Estimates, from a fitted model

Specification: ML-estimated enthalpy of formation from the elements of Sr₂TiSiS₆, -1.57 eV/atom